Estimates, from a fitted model

# ML-estimated formation enthalpy [eV/atom]; ML-estimated bulk modulus [GPa]; ML-estimated Debye temperature [K]; ML-estimated volume per atom [Å³]; ML-estimated melting point [K]
LaPtZn (space group P-62m, No. 189) = -0.9 89 190 21.6 1500
GdMg3P3 = -1.1 62 390 21.7 1700
Al23Ca4Pd6 = -0.53 93 430 17.88 1300
Nb6AlIO16 = -2.8 141 450 13.73 1700
MgNNa = -0.54 75 590 13.60 1300
NaNb2I3O4 = -2.0 35.1 200 22.9 1100
Ir17O47 = -0.64 189 430 11.01 1400
Ga2NiPr = -0.67 88 300 19.21 1400